compound; symmetry; system; method; result
Sr3Ga; Pm-3m, no. 221; -; ML-DFT-r2SCAN; B 19 GPa
NaLiUV2As6; Pn-3m, no. 224; -; ML-DFT-r2SCAN; saturation magnetization 0.022 T
La18Fe4Pt2Pb15; P2/m, no. 10; -; ML-DFT-r2SCAN; interband imaginary permittivity ε″ at 0.5 eV 49
Sr9Ca2MgSb6Br6; Pmn21, no. 31; -; ML-r²SCAN + SOC; r2SCAN+SOC band gap 1.33 eV
Bi2ZnS4; R-3m; -; ML-r²SCAN and r²SCAN+rVV10; refractive index anisotropy (Δn) 0.626
GePt2Ga2; Pmmn, no. 59; -; ML-DFT-r2SCAN; stiffness coefficient c44 33.6 GPa
Na2Y2HfS6; C2/m, no. 12; at 300 K; ML-DFT-r2SCAN; median mean free path (MFP) of heat-conducting phonons 25.5 nm
MnAg3Zn4; C2221, no. 20; -; ML-DFT-r2SCAN; DFT+SOC formation energy -0.04 eV atom⁻¹